Machine-learning estimates, not calculations

Compound  Space group  System  Functional  Remark  Result
baddeleyite (zirconia)  -  $\mathrm{Ga_{Zr}}$–$\mathrm{W_{Zr}}$ pair  ML-estimated hybrid DFT (HSE06)  shallow levels aren't counted  trap level E$_{t}$ − E$_{v}$ (3+/2+) 0.17 eV
sapphire (alumina)  -  $\mathrm{Ca_{Al}}$–$\mathrm{S_{O}}$ pair  estimated hybrid DFT (HSE06)  shallow levels aren't counted  trap level E$_{t}$ − E$_{v}$ (0/−) 2.56 eV
bixbyite In2O3  Ia-3  S on O's site next to interstitial Fe  ML-hybrid DFT (HSE06)  shallow levels aren't counted  trap level E$_{t}$ − E$_{v}$ (8+/5+) 0.25 eV
cubic boron nitride  F-43m  $\mathrm{Mg_{B}}$–$\mathrm{V_{B}}$ pair  ML-hybrid DFT (HSE06)  shallow levels aren't counted  trap level E$_{t}$ − E$_{v}$ (2−/3−) 3.61 eV
zinc-blende GaAs  F-43m  Be on Ga's site next to interstitial H  ML-predicted hybrid DFT (HSE06)  shallow levels aren't counted  trap level E$_{t}$ − E$_{v}$ (0/2−) 1.34 eV
alpha-quartz silica  P3$_{2}$21  $\mathrm{Hf_{Si}}$–$\mathrm{P_{O}}$ pair  ML-hybrid DFT (HSE06)  shallow levels aren't counted  trap level E$_{t}$ − E$_{v}$ (+/0) 3.17 eV
β-silicon nitride  -  $\mathrm{Se_{N}}$–$\mathrm{Sn_{Si}}$ pair  estimated hybrid DFT (HSE06)  shallow levels aren't counted  trap level E$_{t}$ − E$_{v}$ (−/3−) 5.62 eV
zinc blende aluminum arsenide  -  $\mathrm{La_{Al}}$–$\mathrm{Zn_{Al}}$ pair  estimated hybrid DFT (HSE06)  shallow levels aren't counted  trap level E$_{t}$ − E$_{v}$ (0/−) 0.11 eV
silicon-I  -  $\mathrm{Fe_{i}}$–$\mathrm{N_{i}}$ pair  surrogate hybrid DFT (HSE06)  shallow levels aren't counted  trap level E$_{t}$ − E$_{v}$ (+/0) 0.55 eV
β-silicon carbide  -  $\mathrm{Cl_{C}}$–$\mathrm{Ru_{C}}$ pair  ML-hybrid DFT (HSE06)  shallow levels aren't counted  trap level E$_{t}$ − E$_{v}$ (3+/2+) 1.37 eV
α-quartz GeO2  P3121  F on O's site next to Fe on Ge's site  ML-estimated hybrid DFT (HSE06)  shallow levels aren't counted  trap level E$_{t}$ − E$_{v}$ (+/0) 2 eV
baddeleyite-type hafnium oxide  -  $\mathrm{Be_{i}}$–$\mathrm{Ni_{i}}$ pair  surrogate hybrid DFT (HSE06)  shallow levels aren't counted  trap level E$_{t}$ − E$_{v}$ (−/2−) 5.35 eV